ML estimates for possibly hypothetical materials (not first-principles results)

ML-DFT (r2SCAN) run on H3 In1 S3 [P63/m, No. 176] finished: widest phonon gap = 2322 cm-1